Estimated by a model fitted to DFT

P6222 NbSi2(10-10) on Pm-3m AuZn(100) / ML-r²SCAN+rVV10 / work of separation 2.71 J/m²
monoclinic Y$_{2}$MoO$_{6}$(010) on cubic potassium fluoride (100) / ML-r²SCAN+rVV10 / work of separation 0.69 J/m²
cubic ScPt$_{3}$(110) on tungsten(100) [Im-3m] / ML-r²SCAN+rVV10 / work of separation 5.26 J/m²
cubic chromium(111) on tetragonal dinickel boride (110) / ML-r²SCAN+rVV10 / work of separation 5.52 J/m²
tetragonal lanthanum copper oxysulfide (102) on cubic barium oxide (100) / ML-r²SCAN+rVV10 / work of separation 0.97 J/m²
tetragonal CuMnAs(001) on cubic potassium fluoride (100) / ML-r²SCAN+rVV10 (remark: this method failed a lab check: work of separation) / work of separation 0.46 J/m²
cubic cadmium sulfide (100) on tetragonal zirconia(001) / ML-r²SCAN+rVV10 / work of separation 0.55 J/m²
Pm-3m LaPd3(100) on Pnma Sb2Se3(101) / ML-r²SCAN+rVV10 (remark: this method failed a lab check: work of separation) / work of separation 1.85 J/m²
hexagonal titanium monoselenide (10-10) on monoclinic magnesium tungstate (010) / ML-r²SCAN+rVV10 (remark: this method failed a lab check: work of separation) / work of separation 0.45 J/m²
rhenium(0001) on an osmium dioxide (101) substrate / ML-r²SCAN+rVV10 (remark: this method has passed no lab check, and failed one on pairs that react) / work of separation 3.64 J/m²
cubic boron nitride (110) on rhombohedral RbLaO$_{2}$(10-14) / ML-r²SCAN+rVV10 / work of separation 1.4 J/m²
trigonal IrGe$_{4}$(0001) on rhombohedral calcium stannate (01-12) / ML-r²SCAN+rVV10 (remark: this method failed a lab check: work of separation) / work of separation 1.32 J/m²
hexagonal YCu$_{5}$(11-21) on hexagonal CaAgAs(10-10) / ML-r²SCAN+rVV10 (remark: this method failed a lab check: work of separation) / work of separation 2.22 J/m²
I41/amd Sn(101) on I4/mmm Pt2Si(100) / ML-r²SCAN+rVV10 / work of separation 2.05 J/m²
rhombohedral zinc hexafluorostannate (01-12) on orthorhombic disilicon dinitride oxide (100) / ML-r²SCAN+rVV10 / work of separation 2.53 J/m²
Cu(001) on WB(110) (α-MoB structure) / ML-r²SCAN+rVV10 (remark: this method has passed no lab check, and failed one on pairs that react) / work of separation 3.21 J/m²
cubic niobium nitride (100) on cubic tin telluride (100) / ML-r²SCAN+rVV10 (remark: this method failed a lab check: work of separation) / work of separation 1.27 J/m²
cubic aluminum(111) on orthorhombic lanthanum chromite (110) / ML-r²SCAN+rVV10 (remark: this method failed a lab check: work of separation) / work of separation 1.89 J/m²
orthorhombic YGe$_{3}$(001) on tetragonal indium(101) / ML-r²SCAN+rVV10 / work of separation 1.22 J/m²
cubic chromium(100) on trigonal InSiTe$_{3}$(0001) / ML-r²SCAN+rVV10 (remark: this method failed a lab check: work of separation) / work of separation 1.36 J/m²
orthorhombic palladium monosilicide (111) on cubic HfRu(110) / ML-r²SCAN+rVV10 / work of separation 3.9 J/m²
tin(100) on an yttrium orthovanadate (110) substrate / ML-r²SCAN+rVV10 (remark: this method failed a lab check: a work of adhesion's change between two substrates) / work of separation 0.44 J/m²
cubic LaMg$_{3}$(110) on hexagonal vanadium aluminum carbide (0001) / ML-r²SCAN+rVV10 / work of separation 2.99 J/m²
cubic V$_{3}$Ge(111) on cubic TbZn(111) / ML-r²SCAN+rVV10 / work of separation 3.32 J/m²